Calculated results with some random noise added

monoclinic HfO2 (P21/c), Si on Hf's site next to interstitial N; approximate HSE06 (remark: N_i can rearrange into a lower defect); pair binding energy for (Si_Hf-N_i)′ from Si_Hf^{×} + N_i′ (isolated defects minus complex) 1.8 eV